# Surrogate-model predictions for materials that may not exist

We ran ML-r2SCAN+U on SnCo4GaO7 (P1, No. 1) and found that its electron effective mass is 0.4 electron masses.
When Cs2AgVCl6 (C2/m, No. 12) is calculated with ML-r2SCAN+U+rVV10, the electron effective mass is 13 electron masses.
When CaTeSe3 (Pnma, No. 62) is calculated with ML-r2SCAN+rVV10, the electron effective mass is 0.5 electron masses.
We ran ML-r2SCAN+U on NiV3(AsO4)6 (P1, No. 1) and found that its electron effective mass is 8 electron masses.
When C2H5BrO (R3c, No. 161) is calculated with ML-r2SCAN+rVV10, the electron effective mass is 1.8 electron masses.
When Ca7Cd9Ge7Te28Se2 (P-62m, No. 189) is calculated with ML-r2SCAN+rVV10, the electron effective mass is 0.3 electron masses.
When Pr2AlO3N (I4mm, No. 107) is calculated with ML-r²SCAN, the electron effective mass is 0.4 electron masses.
We ran ML-r2SCAN+rVV10 on Cs2HfI4Br2 (P42/mnm, No. 136) and found that its electron effective mass is 1.5 electron masses.
When InAl2As3 (P3m1, No. 156) is calculated with ML-r²SCAN, the electron effective mass is 0.15 electron masses.
When C3H2N2O3 (P21/c, No. 14) is calculated with ML-r2SCAN+rVV10, the electron effective mass is 5 electron masses.
When MnNiAsPO7 (C2/m, No. 12) is calculated with ML-r2SCAN+U, the electron effective mass is 2.0 electron masses.
When Na2CdV2O6Cl2 (Cm, No. 8) is calculated with ML-r²SCAN, the electron effective mass is 8 electron masses.
When Y2In3Ag2Sn3F29 (P-1) is calculated with ML-r²SCAN, the electron effective mass is 0.7 electron masses.
We ran ML-r²SCAN on BeInSiN3 (P21, No. 4) and found that its electron effective mass is 0.3 electron masses.
We ran ML-r2SCAN+U on RbLuCoO3 (Cmcm) and found that its electron effective mass is 3 electron masses.
When Sr2Zn7F18 (P-1, No. 2) is calculated with ML-r²SCAN, the electron effective mass is 0.5 electron masses.